Q: What does ML-r2SCAN give for tetragonal Zr₂TaMnB₅ [P4/n, No. 85]?
A: The ρ(300 K) is 36.4 μΩ cm.

Task: estimate the ML-r²SCAN with HSE06 band edges result for antisite Mg on the Sn sublattice in orthorhombic MgZrSnO₄ [Pnma, No. 62] (growth conditions most conducive to defect formation) (remark: further charges may be stable).
Answer: defect formation energy at mid-gap 1.03 eV

Task: estimate the ML-r2SCAN result for monoclinic IrGe₇O₁₆ [C2, No. 5].
Answer: bulk modulus K 35.2 GPa

Q: What does ML-r²SCAN+rVV10 give for tetragonal NdFe₂BSe₆ [P42₁2, No. 90]?
A: The bulk modulus K is 49.7 GPa.

Q: What does ML-r2SCAN give for the (011̄2) surface of trigonal Zn₃O₂ [P3m1, No. 156]?
A: The work function φ is 4.23 eV.

Q: What does ML-r2SCAN give for CaAs2O6 [P312]?
A: The bulk modulus K is 136 GPa.

Q: What does ML-r2SCAN give for the (101̄2) surface of hexagonal HfSi [P6₃/mmc, No. 194]?
A: The γ_surf is 1.87 J m⁻².

Q: What does ML-PBEsol give for the (110) surface of Li2PtPd [F-43m]?
A: The γ_surf is 1.31 J m⁻².

Task: estimate the ML-HSE06 + spin-orbit coupling result for In₀.₀₆₂₅Al₀.₅₆₂₅Ga₀.₃₇₅As₀.₉₃₇₅P₀.₀₆₂₅/Al₀.₆₂₅Ga₀.₃₇₅As₀.₃₁₂₅Sb₀.₆₈₇₅, strained to InP (001) (remark: this method failed a lab check).
Answer: valence band lineup (In₀.₀₆₂₅Al₀.₅₆₂₅Ga₀.₃₇₅As₀.₉₃₇₅P₀.₀₆₂₅ measured from Al₀.₆₂₅Ga₀.₃₇₅As₀.₃₁₂₅Sb₀.₆₈₇₅) -0.51 eV

Task: estimate the ML-r²SCAN+rVV10 result for amorphous Si81P11Ti8 oxide (remark: a learned potential made the glass).
Answer: dens. 2.30 g cm⁻³

Q: What does ML-r2SCAN give for monoclinic GeSiO₃ [P2₁/c, No. 14] (remark: without LO-TO splitting)?
A: The ω_max(Γ) is 1109 cm^-1.

Task: estimate the ML-r²SCAN+rVV10 result for cubic Li₂PdIn [F4̄3m, No. 216].
Answer: bulk modulus K 68 GPa

Task: estimate the ML-r2SCAN result for ThRh8 [Cmcm].
Answer: intraband plasma frequency 4.43 eV

Q: What does ML-r²SCAN+rVV10 with HSE06 band edges give for InTe(100) (Fm3̄m) on a CdGeAs₂(101) (I4̄2d) substrate (remark: this method failed a lab check)?
A: The n-type Schottky barrier is 0.19 eV.

Task: estimate the ML-r2SCAN result for BaTa on amorphous Al2O3 (remark: a learned potential made the glass).
Answer: unrelaxed work of separation 2.16 J m⁻²

Task: estimate the ML-r2SCAN result for TlBi(SeO3)2 [R-3].
Answer: effective mass of holes 2.23 m0

Task: estimate the ML-HSE06 result for Rb3Sr3Y3NpSnS12 [P-1].
Answer: predicted energy gap 1.69 eV

Task: estimate the ML-DD-RSH-CAM result for Al incorporated on the Ti sublattice in monoclinic Ti₃SiO₈ [P2₁/c, No. 14] (remark: further charges may be stable).
Answer: transition level ε(0/−) measured from the VBM 1.31 eV

Q: What does ML-HSE06 + spin-orbit coupling give for In₀.₃₇₅Ga₀.₆₂₅As/In₀.₁₂₅Ga₀.₈₇₅As₀.₃₇₅P₀.₆₂₅, strained to GaAs (001) (remark: this method failed a lab check)?
A: The conduction band lineup (In₀.₁₂₅Ga₀.₈₇₅As₀.₃₇₅P₀.₆₂₅ measured from In₀.₃₇₅Ga₀.₆₂₅As) is 0.54 eV.

Q: What does ML-r2SCAN give for a film of WRh₃ on F-terminated diamond(111)?
A: The γ_int is -2.93 J m⁻².

Q: What does ML-r²SCAN+U give for tetragonal Sr₂CrSnO₆ [I4/mmm, No. 139]?
A: The effective mass of holes is 4.1 m0.

Q: What does ML-r²SCAN with hybrid band edges give for amorphous SrO on Si (remark: a learned potential made the glass; this method failed a lab check)?
A: The electron tunneling barrier is 0.71 eV.

Task: estimate the ML-r2SCAN result for the (0001) surface of LiCuGa2O4 [P-3m1].
Answer: γ_surf 1.06 J m⁻²

Q: What does ML-r2SCAN give for non-crystalline 87Al₂O₃–13Lu₂O₃ (mol%) (remark: a learned potential made the glass)?
A: The static dielectric constant is 9.3.

Q: What does ML-HSE06 give for rhombohedral Rb₃Sr₂SbO₆ [R3̄, No. 148]?
A: The high-frequency dielectric constant ε_∞ is 3.11.

Q: What does ML-r2SCAN give for amorphous SiO₂/HfO₂ with a mixed-oxide dipole layer (50% Sr, 50% Zr, 10.9×10¹⁴ cations/cm²) (remark: a learned potential made the glass; this method failed a lab check; the HfO2 is largely crystalline)?
A: The threshold voltage shift ΔV_th is -0.695 V.

Q: What does an ML model of a dielectric-dependent hybrid + spin-orbit coupling give for Ba0.5Sr0.5HfO3/BiYO3 on Ba0.5Ca0.5HfO3(001) (remark: this method failed a lab check)?
A: The valence band lineup (Ba₀.₅Sr₀.₅HfO₃ measured from BiYO₃) is -1.44 eV.

Task: estimate the ML-r2SCAN result for a neutral Cu-site vacancy in orthorhombic Cu₂GeTe₂S [Imm2, No. 44] (μ_Cu at the Cu-rich limit).
Answer: defect formation enthalpy ΔH_f 0.23 eV

Q: What does ML-HSE06 give for Hf incorporated on the C sublattice in rhombohedral B₄C [R3̄m, No. 166] (remark: further charges may be stable)?
A: The transition level ε(+/0) measured from the VBM is 1.34 eV.

Q: What does ML-r2SCAN give for orthorhombic BaZnZr₂N₄ [Cmcm, No. 63]?
A: The effective mass of holes is 0.96 m0.

Task: estimate the ML-r²SCAN+rVV10 result for triclinic Cu₈SnSi₃S₁₂ [P1, No. 1].
Answer: electron band mass 0.30 m0

Task: estimate the ML-r2SCAN result for Ba3Ga4Sn7 [C2/m].
Answer: predicted energy gap 0.00 eV